Estimated by a model fitted to DFT

Crystal & Functional & Remark & Work of separation [J m⁻²] \\
\hline
monoclinic tantalum diantimonide (20$\bar{1}$)/cubic Cu$_3$VS$_4$ (110) & ML-r2SCAN+rVV10 & this method failed a lab check: work of separation & 0.83 \\
cubic titanium nitride (100)/tetragonal Nb$_4$N$_5$ (100) & ML-r2SCAN+rVV10 & - & 1.71 \\
bcc cesium (110)/cubic barium zirconate (110) & ML-r2SCAN+rVV10 & this method failed a lab check: work of separation & 0.44 \\
cubic LaMg (110)/cubic AuZn (110) & ML-r2SCAN+rVV10 & - & 2.51 \\
fcc platinum (100)/zinc-blende beryllium telluride (110) & ML-r2SCAN+rVV10 & this method failed a lab check: work of separation & 2.78 \\
tetragonal manganese(II) fluoride (100)/tetragonal cadmium germanium arsenide (110) & ML-r2SCAN+rVV10 & - & 0.42 \\
CsCl-type TmTl (100)/hexagonal strontium (10$\bar{1}$1) & ML-r2SCAN+rVV10 & - & 1.72 \\
Im-3m Mo(110) on Fd-3m LaRh2(111) & ML-r2SCAN+rVV10 & - & 3.2 \\
hexagonal tungsten carbide (11$\bar{2}$0)/orthorhombic yttrium monosilicide (001) & ML-r2SCAN+rVV10 & - & 2.98 \\
cation-ordered rock-salt lithium orthoniobate (100)/rhombohedral SrNiF$_6$ (11$\bar{2}$0) & ML-r2SCAN+rVV10 & - & 0.68 \\
orthorhombic zinc orthostannate (100) [spinel (110)]/hexagonal chromium disilicide (10$\bar{1}$0) & ML-r2SCAN+rVV10 & - & 2.58 \\
Im-3m Li(110) on P213 OsSi(100) & ML-r2SCAN+rVV10 & this method failed a lab check: work of separation & 2.62 \\